Estimated by a model fitted to DFT

{"compound": "GaN", "space_group": "P63mc", "system": "Cl migration by the vacancy mechanism, wurtzite, on N's site, paired with a vacancy of N, charge +3", "method": "ML-estimated r2SCAN", "migration barrier [eV]": 3.93}
{"compound": "h-BN", "space_group": "P63/mmc", "system": "Ga on N's site next to interstitial B", "method": "surrogate HSE06", "binding energy Eb (Fermi level at the valence band maximum, energy released on pairing) [eV]": 0.81}
{"compound": "polar orthorhombic hafnia", "space_group": "No. 29", "system": "migration of the Si interstitial, doubly positive", "method": "ML-predicted r2SCAN", "migration barrier [eV]": 1.62}
{"compound": "4H-silicon carbide", "system": "complex of C-site Sb and Si-site Be (Sb_C–Be_Si)", "method": "ML-predicted HSE06", "binding energy Eb (Be_Si²⁻ + Sb_C¹⁺ -> (Be_Si-Sb_C)¹⁻, energy released on pairing) [eV]": 2.25}
{"compound": "cubic gallium arsenide", "system": "complex of an interstitial Fe atom and an As monovacancy (Fe_i–V_As)", "method": "ML-predicted HSE06", "binding energy Eb (V_As¹⁻ + Fe_i¹⁺ -> (V_As-Fe_i)⁰, energy released on pairing) [eV]": 1.44}
{"compound": "tetragonal zirconium dioxide", "space_group": "No. 137", "system": "vacancy-assisted diffusion of substitutional As on Zr sites, triply negative", "method": "ML-HSE06", "migration barrier [eV]": 3.26}
{"compound": "alpha-aluminum oxide", "system": "complex of Al-site Zr and O-site Se (Zr_Al–Se_O)", "method": "ML-HSE06", "remark": "shallow levels aren't counted", "(2-/1-) level relative to the valence band maximum [eV]": 7.98}
{"compound": "HZO", "space_group": "No. 7", "system": "complex of Hf-site Zn and Zr-site Ti (Zn_Hf–Ti_Zr), chemically ordered alloy", "method": "ML-estimated HSE06", "binding energy Eb (Fermi level in the middle of the gap, energy released on pairing) [eV]": 0.28}
{"compound": "β-gallium(III) oxide", "system": "complex of Ga-site Ti and Ga-site Mo (Ti_Ga–Mo_Ga)", "method": "estimated HSE06", "binding energy Eb (Mo_Ga⁰ + Ti_Ga¹⁺ -> (Mo_Ga-Ti_Ga)¹⁺, energy released on pairing) [eV]": 0.06}
{"compound": "diamond cubic silicon", "space_group": "No. 227", "system": "complex of an interstitial Na atom and substitutional As (Na_i–As_Si)", "method": "estimated HSE06", "remark": "shallow levels aren't counted", "(0/2+) level relative to the valence band maximum [eV]": 0.87}
{"compound": "rhombohedral LaAlO3", "space_group": "R-3c", "system": "B on La's site next to interstitial N", "method": "ML-HSE06", "binding energy Eb (B_La¹⁺ + N_i³⁺ -> (B_La-N_i)⁴⁺, energy released on pairing) [eV]": 2.45}
{"compound": "A-lanthana", "system": "complex of La-site Y and La-site Ti (Y_La–Ti_La)", "method": "estimated HSE06", "remark": "shallow levels aren't counted", "(1-/0) level relative to the valence band maximum [eV]": 4.43}
{"compound": "β-silicon nitride", "system": "complex of an interstitial Mn atom and an interstitial K atom (Mn_i–K_i)", "method": "ML-estimated HSE06", "remark": "shallow levels aren't counted", "(1+/2+) level's depth below the conduction band minimum [eV]": 3.37}
{"compound": "bixbyite yttria", "space_group": "No. 206", "system": "migration of the Hf interstitial, doubly positive", "method": "estimated r2SCAN", "migration barrier [eV]": 2.01}
{"compound": "diamond-cubic Ge", "space_group": "Fd-3m", "system": "Au on Ge's site next to Be on Ge's site", "method": "surrogate HSE06", "binding energy Eb (Au_Ge⁰ + Be_Ge²⁻ + 2 h⁺ -> (Au_Ge-Be_Ge)⁰, energy released on pairing) [eV]": 0.67}
{"compound": "2H-aluminum nitride", "system": "complex of Al-site Mn and Al-site Ga (Mn_Al–Ga_Al)", "method": "ML-estimated HSE06", "remark": "shallow levels aren't counted", "(1+/2+) level relative to the valence band maximum [eV]": 0.68}
{"compound": "fluorite-type nickel disilicide", "space_group": "No. 225", "system": "vacancy-assisted diffusion of substitutional K on Si sites", "method": "surrogate r2SCAN", "migration barrier [eV]": 2.11}